According to ML-r2SCAN+rVV10, double-layer CsHg5Cl11 (remark: this method failed a lab check) has a work of separation of 0.375 J m⁻².